Within ML-r2SCAN, DyTiZn6GaRu in Cm, monoclinic is found to have a resistivity at 300 K of 53 μΩ cm.
Cs2Na2Ta3WO12 in R3m was studied in ML-r2SCAN, where its resistivity at 300 K equals 48 μΩ cm.
Pt2RhGe in P4/mmm, tetragonal was studied in ML-PBEsol, where its resistivity at 300 K equals 37.0 μΩ cm.
CoInSn3 in C2/m, monoclinic was studied in ML-r2SCAN, where its resistivity at 300 K equals 52 μΩ cm.
Within ML-PBEsol+SOC, U4Sb7As in P-1, triclinic is found to have a resistivity at 300 K of 105 μΩ cm.
Within ML-r2SCAN, LaIr2CuZn2 in Cmmm is found to have a resistivity at 300 K of 23.6 μΩ cm.
Mn2BN9 in Amm2 was studied in ML-r2SCAN, where its resistivity at 300 K equals 69 μΩ cm.
BaMgZn3Pb11Au2 in Pmm2, orthorhombic was studied in ML-PBEsol+SOC, where its resistivity at 300 K equals 64 μΩ cm.